Fe1 O6 Ru1 Zn2(10-17) surface in No. 146 / ML-r2SCAN+U / surface energy σ: 1.26 J m-2
RhBi on β-Ga2O3(001) / ML-r2SCAN with HSE06 band edges (remark: this method failed a lab check) / electron barrier height: 0.93 eV
Ca1 Cu1 in No. 221 / ML-r²SCAN (remark: without LO-TO splitting) / highest-frequency Γ mode without LO–TO splitting: 162 1/cm
As1 Sb1 Se2 W1 in No. 156 / ML-r2SCAN+rVV10 / E_f: -0.30 eV atom⁻¹
a-ZnSiInOx (Zn:Si:In = 66:21:13) / ML-r2SCAN+rVV10 (remark: a learned potential made the glass) / ΔE_f: -1.98 eV atom⁻¹
Bi1 Co1 S3 in No. 11 / ML-r2SCAN+rVV10 / predicted band gap E_g: 0.19 eV
Lu2 O3 in No. 206, Cl-on-O substitution (ClO) / ML-HSE (remark: further charges may be stable) / ε(0/-) − E_v: 5.37 eV
GaN channel with an a-TiTaO4 dielectric / ML-r2SCAN with hybrid band edges (remark: a learned potential made the glass; this method failed a lab check) / CBO (insulator minus the semiconductor): 0.89 eV